These calculated values have been blurred a little, so none is exact

## HfO2 (Pca21), Sr on Hf's site next to Ta on Hf's site
approximate HSE06 results
binding energy (positive if they attract) (between neutral defects): 3.82 eV